Rough figures, taken from calculations and perturbed at random.

Property: VBM of BiOBr relative to antimonene; system: a bilayer with antimonene on top of BiOBr (remark: unreliable, as it has next to no gap; this method failed a lab check: barrier for holes); approximate r2SCAN+rVV10 with HSE06 band edges value: -2.95 eV.
According to approximate hybrid DFT (HSE06), the migration barrier for 3D diffusion for Ar interstitial migration in zinc blende ZnTe (F-43m, cubic, q = 0) equals 0.63 eV.
We report the approximate hybrid DFT (HSE06) binding energy for neutral pair from neutral constituents (> 0 is attractive) for the (Zr(Hf) + v(Hf)) complex in ferroelectric orthorhombic HfO2 (remark: Zr_Hf–v_Hf(0) has rearranged away from the named sites; the host may rearrange around Zr_Hf–v_Hf(0); Zr_Hf–v_Hf can rearrange into a lower defect; v_Hf(0) can rearrange into a lower defect; the host may rearrange around v_Hf(0); v_Hf can rearrange into a lower defect) as about 0.14 eV.
System: the (Be(Ga) + N(O)) complex in beta-Ga2O3 (C2/m, monoclinic) (remark: Be_Ga–N_O(+2) has rearranged away from the named sites; the host may rearrange around Be_Ga–N_O(+2); Be_Ga–N_O(+1) is lower with its parts further apart); functional: approximate DFT (r2SCAN); transition level ε(2+/+) measured from the VBM: 0.68 eV.
The value we adopt for the approximate r2SCAN (VASP, relaxed, force limit: 0.01) change in electron barrier height (ΔΦB,n) of gallium replacing silicon at site 1 (surrounded by 3 Ge and 1 Si) in atomic layer 3 of sample 17 of an amorphous Ti0.50(Si,Ge)0.50 contact on Si0.5Ge0.5 is about 0.6 eV.
With approximate DFT (r2SCAN), the energy of segregation from the silicon interior to the interface for C in place of Ge or Si at the interface of Ge on Si(111) (0.65×10¹⁴ per cm²) is about -0.1 eV.
The approximate DFT (r2SCAN) result for the E_seg (relative to bulk InP) of As- or P-site S at the In0.5Al0.5As-on-InP(001) interface (0.72×10¹⁴ per cm²) is about 0.0 eV.
The energy change on moving the impurity from the main interface site to a substitutional site in the third atomic layer of Ge that approximate DFT (r2SCAN) assigns to the Si0.5Ge0.5/Ge(001) heterojunction with an interfacial Ge or Si atom replaced by Zn (1.55×10¹⁴ per cm²) (remark: the alloy is an ordered stand-in) is 0.0 eV.
This section concerns diffusion of the Ni(Rh)-v(Rh) complex in fcc Rh (Fm-3m, cubic), whose diffusion activation energy Q in approximate DFT (r2SCAN) is about 4.03 eV.
The predicted CBM of Zn0.1875Mg0.8125S relative to ZnSe for the ZnSe/ZnMgS (Zn content 18.75%) heterojunction, strained to GaAs (001), using approximate HSE06 + spin-orbit coupling, is about 0.6 eV.
Note on the (Ga(As) + Sn(Ga)) complex in zinc blende GaAs (F-43m, cubic) (remark: Ga_As–Sn_Ga(0) can rearrange into a lower defect): binding energy for neutral pair from neutral constituents (> 0 is attractive) with approximate hybrid DFT (HSE06) is about 1.56 eV.
For the (As(N) + F(i)) complex in wurtzite GaN (P63mc, hexagonal) (remark: the host may rearrange around As_N–F_i(+1); As_N–F_i can rearrange into a lower defect), approximate hybrid DFT (HSE06) gives the metastable transition level ε(+/0) measured down from the CBM as 2.14 eV.
As for the (Pt(Si) + Na(i)) complex in diamond cubic Si (Fd-3m, cubic), the binding energy for neutral pair from neutral constituents (> 0 is attractive) with approximate hybrid DFT (HSE06) comes out at 0.5 eV.
Density functional theory with approximate r2SCAN+rVV10 with HSE06 band edges puts the hole Schottky barrier for Im-3m Cr(110) on P212121 As2O5(100) (remark: this method failed a lab check: a barrier's change between two metals on one substrate) at 3.65 eV.
Evaluating the binding energy for Si(N)⁻ + O(i)²⁻ → (Si(N)-O(i))³⁻ (> 0 is attractive) for the (Si(N) + O(i)) complex in β-Si3N4 (P63/m, hexagonal) (remark: Si_N–O_i can rearrange into a lower defect; the host may rearrange around O_i(-2)) with approximate hybrid DFT (HSE06) gives 0.56 eV.
For Cr interstitial migration in zinc blende BAs (F-43m, cubic, q = +1, unpaired electrons: 5), the migration barrier for 3D diffusion at the approximate DFT (r2SCAN) level of theory is 1.38 eV.
The short answer is that the approximate hybrid DFT (HSE06) energy of segregation from the silicon interior to the interface for Be substituting for Ge or Si at the Si0.75Ge0.25/Si(001) heterointerface (1.69×10¹⁴ per cm²) (remark: the alloy is an ordered stand-in) is about -0.3 eV.
